These calculated values have been blurred a little, so none is exact.

Going by approximate HSE06, the transition level above valence band (0/-1) for the B-N pair (BSi–NO) in sinoite (disilicon dinitride oxide) should be about 1.9 eV.
Here the transition level above valence band (0/-2) for the P-H pair (P_{Te}–H_{i}) in zinc telluride (ZnTe) is given by approximate HSE06 as about 2.40 eV.
As for B migration by the vacancy mechanism in C (Fd-3m, diamond-cubic, on C's site, paired with a vacancy of C, charge -1, unpaired electrons: 2), the migration barrier (in all three dimensions) with approximate r²SCAN comes out at 4.00 eV.
The predicted segregation energy (from the interior of Si0.75Ge0.25) for Al in place of Ge or Si at the interface of Si0.75Ge0.25 on Si(110) (0.6×10¹⁴ per cm²) (remark: the alloy is an ordered stand-in), using approximate r²SCAN, is 0.04 eV.
What does approximate r²SCAN give for the unrelaxed work of separation of the a-HfO2/crystalline ScTaN2 interface (remark: a learned potential made the glass)? 2.3 J/m².
For a system consisting of an interfacial Be impurity occupying the Al, Ga or In site in the In0.5Al0.5P-on-In0.5Ga0.5P(001) heterostructure (2D concentration of 1.55×10¹⁴ atoms per cm²), the approximate r²SCAN segregation energy (from the interior of In0.5Al0.5P) is about -0.22 eV.
